# Approximate values from a learned model for possibly hypothetical materials (not calculations)

With ML-r2SCAN+U+rVV10, we obtain for hexagonal perovskite RbNiCl3 (calculated at 300 K) a lattice thermal conductivity κl in the absence of isotopic disorder of 1.55 W m⁻¹ K⁻¹.